compound; functional; remark; formation energy [eV/atom]
amorphous As77In14Ge9 oxide; ML-r2SCAN+rVV10; a learned potential made the glass; -1.57